ML estimates for materials that may not exist (not calculations).

Calculations on monoclinic MnSr₁₆Si₁₅ (Cm) with ML-r2SCAN yield a maximum on-site magnetic moment of 4.0 Bohr magnetons.

With ML-r2SCAN, we obtain for trigonal Li₂TcI₆ (P3̄1m) (T/K = 300) a median relaxation time of heat-carrying phonons of 10.2 ps.